These calculated values have been blurred a little, so none is exact

Compound & Space group & System & Functional & Remark & Result \\
\hline
ZrSiO4 & I41/amd & vacancy of O next to a vacancy of O & approximate HSE06 & - & binding energy of the complex (energy released on pairing) for neutral defects -0.01 eV \\
HfZrO4 & Pc & Al on Zr's site next to Y on Hf's site, an ordered alloy & approximate HSE06 & - & binding energy of the complex (energy released on pairing) for (Al$_{\mathrm{Zr}}$–Y$_{\mathrm{Hf}}$)[2−] from Al$_{\mathrm{Zr}}$[−] + Y$_{\mathrm{Hf}}$[−] -0.06 eV \\
polar orthorhombic HfO$_{2}$ & Pca2$_{1}$ & Y$_{\mathrm{Hf}}$–C$_{\mathrm{O}}$ center & approximate HSE06 & the host may rearrange around C_O–Y_Hf(+3); the host may rearrange around C_O(+4) & binding energy of the complex (energy released on pairing) for (C$_{\mathrm{O}}$–Y$_{\mathrm{Hf}}$)[3+] from C$_{\mathrm{O}}$[4+] + Y$_{\mathrm{Hf}}$[−] 0.78 eV \\
diamond cubic Si & Fd-3m & In on Si's site next to interstitial Cr & approximate HSE06 & - & binding energy of the complex (energy released on pairing) for Fermi level in the middle of the gap 0.26 eV \\
HfSiO4 & I41/amd & Si on Hf's site next to interstitial H & approximate HSE06 & - & binding energy of the complex (energy released on pairing) for (Si$_{\mathrm{Hf}}$–H$_{\mathrm{i}}$)[+] from Si$_{\mathrm{Hf}}$[0] + H$_{\mathrm{i}}$[+] 1.1 eV \\
α-Al2O3 & R-3c & Mg on Al's site next to Si on Al's site & approximate HSE06 & - & binding energy of the complex (energy released on pairing) for neutral defects 7.33 eV \\
monoclinic Ga$_{2}$O$_{3}$ & - & H$_{\mathrm{i}}$–In$_{\mathrm{Ga}}$ center & approximate HSE06 & - & binding energy of the complex (energy released on pairing) for neutral defects 0.25 eV \\
4H-SiC & - & Mg$_{\mathrm{Si}}$–B$_{\mathrm{C}}$ center & approximate HSE06 & B_C–Mg_Si can rearrange into a lower defect & binding energy of the complex (energy released on pairing) for (B$_{\mathrm{C}}$–Mg$_{\mathrm{Si}}$)[−] from B$_{\mathrm{C}}$[−] + Mg$_{\mathrm{Si}}$[0] 1.54 eV \\
wurtzite GaN & P63mc & Mn on Ga's site next to Sc on Ga's site & approximate HSE06 & - & binding energy of the complex (energy released on pairing) for (Mn$_{\mathrm{Ga}}$–Sc$_{\mathrm{Ga}}$)[2+] from Mn$_{\mathrm{Ga}}$[2+] + Sc$_{\mathrm{Ga}}$[0] 0.23 eV \\
hexagonal La$_{2}$O$_{3}$ & P$\bar{3}$m1 & O$_{\mathrm{i}}$–Ge$_{\mathrm{La}}$ center & approximate HSE06 & - & binding energy of the complex (energy released on pairing) for (Ge$_{\mathrm{La}}$–O$_{\mathrm{i}}$)[−] from Ge$_{\mathrm{La}}$[+] + O$_{\mathrm{i}}$[2−] 1.23 eV \\
wurtzite AlN & P6$_{3}$mc & V$_{\mathrm{N}}$–B$_{\mathrm{Al}}$ center & approximate HSE06 & B_Al–v_N can rearrange into a lower defect & binding energy of the complex (energy released on pairing) for neutral defects 0.78 eV \\
cubic Y$_{2}$O$_{3}$ & - & Hf$_{\mathrm{Y}}$–Ge$_{\mathrm{Y}}$ center & approximate HSE06 & - & binding energy of the complex (energy released on pairing) for (Ge$_{\mathrm{Y}}$–Hf$_{\mathrm{Y}}$)[0] from Ge$_{\mathrm{Y}}$[−] + Hf$_{\mathrm{Y}}$[+] 1.02 eV \\
anatase (TiO$_{2}$) & - & Mg$_{\mathrm{Ti}}$–F$_{\mathrm{O}}$ center & approximate HSE06 & - & binding energy of the complex (energy released on pairing) for (F$_{\mathrm{O}}$–Mg$_{\mathrm{Ti}}$)[−] from F$_{\mathrm{O}}$[+] + Mg$_{\mathrm{Ti}}$[2−] 0.47 eV \\
rutile GeO2 & P42/mnm & As on Ge's site next to a vacancy of Ge & approximate HSE06 & As_Ge–v_Ge can rearrange into a lower defect; v_Ge can rearrange into a lower defect & binding energy of the complex (energy released on pairing) for (As$_{\mathrm{Ge}}$–V$_{\mathrm{Ge}}$)[2−] from As$_{\mathrm{Ge}}$[+] + V$_{\mathrm{Ge}}$[3−] 1.83 eV \\
bixbyite In$_{2}$O$_{3}$ & - & V$_{\mathrm{O}}$–Sn$_{\mathrm{In}}$ center & approximate HSE06 & - & binding energy of the complex (energy released on pairing) for (Sn$_{\mathrm{In}}$–V$_{\mathrm{O}}$)[3+] from Sn$_{\mathrm{In}}$[+] + V$_{\mathrm{O}}$[2+] -0.45 eV \\
C-type Sc$_{2}$O$_{3}$ & - & V$_{\mathrm{O}}$–V$_{\mathrm{O}}$ center & approximate HSE06 & - & binding energy of the complex (energy released on pairing) for (V$_{\mathrm{O}}$–V$_{\mathrm{O}}$)[4+] from V$_{\mathrm{O}}$[2+] + V$_{\mathrm{O}}$[2+] -0.81 eV \\
monoclinic ZrO$_{2}$ & - & Y$_{\mathrm{Zr}}$–Mg$_{\mathrm{Zr}}$ center & approximate HSE06 & the host may rearrange around Mg_Zr(+1) & binding energy of the complex (energy released on pairing) for (Mg$_{\mathrm{Zr}}$–Y$_{\mathrm{Zr}}$)[0] from Mg$_{\mathrm{Zr}}$[+] + Y$_{\mathrm{Zr}}$[−] 0.96 eV \\
wurtzite ZnO & P63mc & S on O's site next to a vacancy of O & approximate HSE06 & - & binding energy of the complex (energy released on pairing) for (S$_{\mathrm{O}}$–V$_{\mathrm{O}}$)[2+] from S$_{\mathrm{O}}$[0] + V$_{\mathrm{O}}$[2+] 0.35 eV \\
wurtzite BeO & - & Li$_{\mathrm{Be}}$–F$_{\mathrm{O}}$ center & approximate HSE06 & - & binding energy of the complex (energy released on pairing) for (F$_{\mathrm{O}}$–Li$_{\mathrm{Be}}$)[2−] from F$_{\mathrm{O}}$[−] + Li$_{\mathrm{Be}}$[−] -0.15 eV \\
zinc-blende InP & F$\bar{4}$3m & Zn$_{\mathrm{In}}$–C$_{\mathrm{P}}$ center & approximate HSE06 & - & binding energy of the complex (energy released on pairing) for neutral defects -0.18 eV \\
hexagonal BN & - & Mg$_{\mathrm{B}}$–Be$_{\mathrm{B}}$ center & approximate HSE06 & Be_B–Mg_B(0) has rearranged away from the named sites & binding energy of the complex (energy released on pairing) for neutral defects 1.63 eV \\
2H-WSe$_{2}$ & - & V$_{\mathrm{W}}$–V$_{\mathrm{Se}}$ center & approximate HSE06 & a lower state of v_Se–v_W(-1) may be missing & binding energy of the complex (energy released on pairing) for (V$_{\mathrm{Se}}$–V$_{\mathrm{W}}$)[−] from V$_{\mathrm{Se}}$[0] + V$_{\mathrm{W}}$[−] 2.53 eV \\
rhombohedral LaAlO$_{3}$ & - & H$_{\mathrm{i}}$–V$_{\mathrm{Al}}$ center & approximate HSE06 & the host may rearrange around v_Al–H_i(0); the host may rearrange around v_Al(-1) & binding energy of the complex (energy released on pairing) for (V$_{\mathrm{Al}}$–H$_{\mathrm{i}}$)[0] from V$_{\mathrm{Al}}$[−] + H$_{\mathrm{i}}$[+] 2.03 eV \\
alpha-quartz SiO2 & P3221 & C on O's site next to interstitial Na & approximate HSE06 & C_O–Na_i(+2) may not be converged & binding energy of the complex (energy released on pairing) for (C$_{\mathrm{O}}$–Na$_{\mathrm{i}}$)[2+] from C$_{\mathrm{O}}$[+] + Na$_{\mathrm{i}}$[+] 0.15 eV \\